Output of a DFT surrogate for known or invented materials

When an orthorhombic YF3 (010)/spinel MgSc2S4 (110) stack, lattice match 2 is calculated with ML-r2SCAN+rVV10 with HSE06 band edges, the VBM of YF3 relative to MgSc2S4 is -4.65 eV.
When the CuAu (101)/C-terminated MoC (0001) (tungsten carbide structure) interface is calculated with ML-r2SCAN+rVV10 (remark: this method failed a lab check), the work of separation is 3.38 J m-2.
We ran ML-DFT-HSE06 on C6H13O3P (No. 11) and found that its predicted Eg is 7.24 eV.
We ran ML-r2SCAN+rVV10 with HSE06 band edges on a monoclinic MoO2 (010) contact on trigonal Er2O2Se (01-11) (remark: this method failed a lab check; 4f levels left out) and found that its electron injection barrier is 2.31 eV.
When a hexagonal Ti2InN (0001) contact on monoclinic Ba2TiO4 (010), lattice match 3 is calculated with ML-r2SCAN+rVV10 with HSE06 band edges (remark: this method failed a lab check), the electron injection barrier is 2.01 eV.
When Cu16InB15S32 (P-4) is calculated with ML-DFT-r2SCAN, the bulk modulus B is 116 GPa.
We ran ML-DFT-r2SCAN on Ru2B3 on AlP(001) and found that its specific interface energy γi is 1.33 J m-2.
When amorphous Ge0.46S0.31As0.15Te0.08 is calculated with ML-r2SCAN+rVV10 (remark: a learned potential made the glass), the Young's modulus of elasticity is 37.0 GPa.
We ran ML-r2SCANh on rubidium rhodium selenide (RbRhSe2) (No. 166) and found that its static εr is 11.4.
We ran ML-DFT-r2SCAN on MgSr2SiN (No. 123) and found that its predicted Eg is 0.00 eV.
When single-layer WSe2/ZrN (100) is calculated with ML-r2SCAN+rVV10, the Wad (unrelaxed) is 0.96 J m-2.
When CrSiO4H (No. 9) is calculated with ML-DFT-r2SCAN, the shear elastic modulus is 104 GPa.
We ran ML-r2SCAN+rVV10 on orthorhombic BaB2Se6 (001) on orthorhombic Ca2Si (001) (remark: this method failed a lab check) and found that its work of separation is 1.18 J m-2.
We ran ML-DFT-r2SCAN on a (10-11)-oriented surface of intermetallic VBe2 (No. 194) and found that its WF is 4.42 eV.
When cubic MgS (100) on antifluorite Be2C (111) is calculated with ML-r2SCAN+rVV10 (remark: this method failed a lab check), the work of separation is 0.48 J m-2.
When copper platinum sulfide (Cu2PtS4) (No. 74) is calculated with ML-DFT-r2SCAN, the enthalpy of formation is -0.33 eV per atom.